Estimates for ideal, clean interfaces

InGaO$_3$(0001) (P6$_3$/mmc) grown on K$_2$PdCl$_6$(111) (Fm-3m) / ML-estimated r2SCAN+rVV10 / interface separation energy: 0.4 J/m2
P63/mmc Zr(10-10) on R-3c GaF3(01-12) / ML-estimated r2SCAN+rVV10 (remark: this method failed a lab check: work of separation) / interface separation energy: 2.7 J/m2
Cu(111) (Fm-3m) grown on PaAs(100) (Fm-3m) / ML-estimated r2SCAN+rVV10 / interface separation energy: 2.2 J/m2
RuAl(100) (Pm-3m) grown on Nb$_5$Te$_4$(110) (I4/m) / ML-estimated r2SCAN+rVV10 / interface separation energy: 3.1 J/m2
Ba$_2$CaWO$_6$(110) (I4/m) grown on SiSe$_2$(010) (Ibam) / ML-estimated r2SCAN+rVV10 / interface separation energy: 0.4 J/m2
V$_3$Si(110) (Pm-3n) grown on HfS$_2$(0001) (P-3m1) / ML-estimated r2SCAN+rVV10 (remark: this method failed a lab check: work of separation) / interface separation energy: 2.5 J/m2
Al-terminated 211 MAX-structured V$_2$AlC(0001) with a Sr(001) overlayer / ML-estimated r2SCAN+rVV10 (remark: this method has passed no lab check, and failed one on pairs that react) / work of interfacial separation per unit area: 1.4 J/m2
Zr$_5$Ge$_3$(10-10) (P6$_3$/mcm) grown on Na$_2$O(110) (Fm-3m) / ML-estimated r2SCAN+rVV10 (remark: this method failed a lab check: work of separation) / interface separation energy: 2.3 J/m2
TbMg(100) (Pm-3m) grown on PaAs(100) (Fm-3m) / ML-estimated r2SCAN+rVV10 / interface separation energy: 2.3 J/m2
B-terminated CuAl2-structured Mo$_2$B(001) with a Ni(111) overlayer / ML-estimated r2SCAN+rVV10 (remark: this method has passed no lab check, and failed one on pairs that react) / work of interfacial separation per unit area: 4.7 J/m2
YbSi$_2$(11-21) (P6/mmm) grown on CdS(110) (F-43m) / ML-estimated r2SCAN+rVV10 (remark: this method failed a lab check: work of separation) / interface separation energy: 0.9 J/m2
Ir(111) on SnO2(100) (rutile structure) / ML-estimated r2SCAN+rVV10 (remark: this method failed a lab check: a work of adhesion's change between two substrates) / work of interfacial separation per unit area: 1.6 J/m2
Fm-3m ThN(100) on Pcca BiGaO3(100) / ML-estimated r2SCAN+rVV10 (remark: this method failed a lab check: work of separation) / interface separation energy: 3.1 J/m2
Ti$_3$InN(100) (Pm-3m) grown on MgGeP$_2$(101) (I-42d) / ML-estimated r2SCAN+rVV10 (remark: this method failed a lab check: work of separation) / interface separation energy: 2.6 J/m2
P-6m2 WN(10-12) on Fm-3m Ir(111) / ML-estimated r2SCAN+rVV10 / interface separation energy: 5.4 J/m2
Zr$_5$Si$_3$(10-10) (P6$_3$/mcm) grown on CoAl(110) (Pm-3m) / ML-estimated r2SCAN+rVV10 / interface separation energy: 4 J/m2